Surrogate-model predictions

Within ML-predicted HSE06, Li substituting for C in the first coordination shell of Cl substituting for C in 4H-SiC (space group P63mc) is found to have an energy released by the reaction Cl_C(+1) + Li_C(-3) → Cl_C–Li_C(-2) of 2.15 eV.